None of the values below was calculated or measured; each is a machine-learned estimate of what the named method would yield. Some random noise has been added.

For one S atom in place of a host Si atom at the interface between Y3Si5 (AlB2 type with ordered vacancies) and SiGe(110) (remark: an idealized interface), the bulk-to-interface segregation energy at the surrogate r²SCAN level of theory is about -3.85 eV.
For a system consisting of an interface between HfRu and Si(110) containing substitutional Se on the Si site (remark: an idealized interface), the surrogate r²SCAN segregation energy (dopant energy at the best interface site minus that inside the semiconductor) is -1.6 eV.
The short answer is that the surrogate r²SCAN interface segregation energy (referenced to the dopant inside the semiconductor, negative if the best interface site attracts it) for a single Mn interstitial where GdSi meets Ge(001) (remark: an idealized interface) is -4.1 eV.
The segregation energy per atom (most stable interface position minus a position inside the semiconductor) that surrogate r²SCAN assigns to a single Au interstitial at the interface that Si(111) forms with Y5Ge3 (remark: an idealized interface) is -2.77 eV.
With exchange and correlation described by surrogate r²SCAN, the segregation energy per dopant atom for a-Dy0.9Si0.1O1.55 on SiGe(001) with one N atom in an interstitial position at the interface (remark: an idealized interface; a learned potential made the glass) is about -1.18 eV.
For the Se-on-Si substitution at the boundary between Si(111) and a film of CoSi (remark: an idealized interface), surrogate r²SCAN gives the solute segregation energy (energy with the dopant at its preferred interface site less that with it in the semiconductor) as about -1.42 eV.
At the surrogate r²SCAN level, the best-site segregation energy for H at an interstitial site at the interface of Sc3Si5 on SiGe(001) (remark: an idealized interface) is -1.3 eV.
The predicted interface segregation energy (lowest-energy interface site minus semiconductor bulk site) for the a-La2O3/Ge(001) interface with the Mg-on-Ge substitution (remark: an idealized interface; a learned potential made the glass), using surrogate r²SCAN, is about -2.7 eV.
The interfacial segregation energy (energy at the preferred interface site, taking the semiconductor interior as zero) that surrogate r²SCAN assigns to a single Ti interstitial at the interface of Sc on Si(001) (remark: an idealized interface) is about -1.94 eV.
Within surrogate r²SCAN, the interfacial segregation energy (energy at the preferred interface site, taking the semiconductor interior as zero) for interstitial B at the buried interface of NiSi-covered SiGe(110) (remark: an idealized interface) comes to -2.7 eV.
The segregation energy (dopant energy at the best interface site minus that inside the semiconductor) obtained with surrogate r²SCAN for the S-on-Si substitution sitting between the Os (hcp) film and the Si(001) surface (remark: an idealized interface) is about -1.92 eV.
